{"formula": "(001)-oriented tetragonal Ba2SrTi2O7 surface", "sg": "I4/mmm, #139", "case": "from the bulk band edges", "xc": "ML-HSE06", "VBM depth below vacuum [eV]": 4.0}